| formula | theory | remark | n-type Schottky barrier height [eV] |
|---|---|---|---|
| monolayer HfS2 on Pb(111) | ML-r2SCAN+rVV10 with HSE06 band edges | this method failed a lab check | 0.25 |
| monolayer MoSSe (S side down) on Td-WTe2 | ML-r2SCAN+rVV10 with HSE06 band edges | this method failed a lab check | 0.33 |
| 1L-PtS$_2$ supported on HfN(100) | ML-r2SCAN+rVV10 with HSE06 band edges | this method failed a lab check | 1.04 |
| monolayer SnSe2 on AuAl2(111) | ML-r2SCAN+rVV10 with HSE06 band edges | this method failed a lab check | 0.07 |